Machine-learning estimates, not calculations

The W_Hf-Be_i pair in monoclinic HfO2 was studied in ML-HSE06, where its binding energy of the -3 complex equals 1.05 eV.